Surrogate-model predictions

- cubic LaSn3(100) on orthorhombic Pb3O4(100): ML-r2SCAN+rVV10 (remark: this method failed a lab check: work of separation) work of separation 2.54 J/m²
- cubic BaS(100) on half-Heusler YPtSb(110): ML-r2SCAN+rVV10 work of separation 0.88 J/m²
- cubic LaSb(100) on cubic Pd3Sn(100): ML-r2SCAN+rVV10 work of separation 2.44 J/m²
- P4/mmm PdHg(110) on Immm CsS(101): ML-r2SCAN+rVV10 (remark: this method failed a lab check: work of separation) work of separation 0.45 J/m²
- I-42d CuPN2(100) on I4/mmm Rb2HgO2(110): ML-r2SCAN+rVV10 work of separation 1.09 J/m²
- rhombohedral B(01-12) on orthorhombic SrCaSn(100): ML-r2SCAN+rVV10 work of separation 2.01 J/m²
- δ-Ni2Si(101) on rhombohedral BiI3(01-12): ML-r2SCAN+rVV10 (remark: this method failed a lab check: work of separation) work of separation 1.14 J/m²
- rutile IrO2(110) on cubic KHgF3(110): ML-r2SCAN+rVV10 (remark: this method failed a lab check: work of separation) work of separation 2.11 J/m²
- Fm-3m Co(100) on P-3m1 Co2AlSi2(01-11): ML-r2SCAN+rVV10 work of separation 3.57 J/m²
- cubic LaPb3(100) on C15 MgCu2(100): ML-r2SCAN+rVV10 work of separation 2.04 J/m²
- tetragonal Ni3P(110) on cubic TiIr3(110): ML-r2SCAN+rVV10 work of separation 3.7 J/m²
- P63/mmc Mg(0001) on Pnma CaSnO3(100): ML-r2SCAN+rVV10 (remark: this method failed a lab check: work of separation) work of separation 2.37 J/m²
- defect chalcopyrite ZnAl2Te4(100) on cubic BaSnO3(100): ML-r2SCAN+rVV10 work of separation 0.39 J/m²
- tetragonal Fe2B(211) on hexagonal Ti(10-10): ML-r2SCAN+rVV10 work of separation 5.18 J/m²
- cubic GaAs(110) on cubic Li2Te(111): ML-r2SCAN+rVV10 work of separation 0.36 J/m²
- fcc Cu(111) on monoclinic Ag2SiS3(001): ML-r2SCAN+rVV10 (remark: this method failed a lab check: work of separation) work of separation 1.16 J/m²
- tetragonal TiAl3(001) on trigonal AgScSe2(10-14): ML-r2SCAN+rVV10 (remark: this method failed a lab check: work of separation) work of separation 1.92 J/m²
- L21 Co2FeAl(110) on fcc Pt(111): ML-r2SCAN+rVV10 work of separation 4.74 J/m²
- I41md NbP(101) on Cmcm ScGe2(021): ML-r2SCAN+rVV10 work of separation 2.6 J/m²
- hexagonal TaS2(0001) on hexagonal VB2(10-12): ML-r2SCAN+rVV10 work of separation 1.84 J/m²
- tetragonal TiAl3(112) on orthorhombic ZrGeTe4(010): ML-r2SCAN+rVV10 (remark: this method failed a lab check: work of separation) work of separation 0.7 J/m²
- fcc Au(100) on fcc Ag(110): ML-r2SCAN+rVV10 work of separation 2.44 J/m²
- hexagonal Ti2InN(0001) on cubic CaTe(100): ML-r2SCAN+rVV10 (remark: this method failed a lab check: work of separation) work of separation 1.4 J/m²
- hexagonal Nb2AlC(10-10) on trigonal MgCl2(0001): ML-r2SCAN+rVV10 (remark: this method failed a lab check: work of separation) work of separation 0.32 J/m²
- trigonal Ti6O(0001) on CsCl-type HoHg(111): ML-r2SCAN+rVV10 work of separation 3.09 J/m²
- rhombohedral KYS2(0001) on cubic Ge(111): ML-r2SCAN+rVV10 work of separation 0.32 J/m²
- tetragonal SrGa4(112) on orthorhombic Cu2GeTe3(010): ML-r2SCAN+rVV10 work of separation 0.89 J/m²
- tetragonal TiAl(001) on cubic LaH2(110): ML-r2SCAN+rVV10 work of separation 1.71 J/m²
- P63/mmc Zr(10-11) on P213 RhSi(111): ML-r2SCAN+rVV10 work of separation 4.62 J/m²
- orthorhombic ZrGe2(010) on cubic BaO(100): ML-r2SCAN+rVV10 (remark: this method failed a lab check: work of separation) work of separation 1.86 J/m²
- Sn(100) on a RhSi(110) substrate: ML-r2SCAN+rVV10 (remark: this method has passed no lab check, and failed one on pairs that react) work of separation 1.52 J/m²
- cubic FeCo(110) on monoclinic Pd7Se2(001): ML-r2SCAN+rVV10 work of separation 2.92 J/m²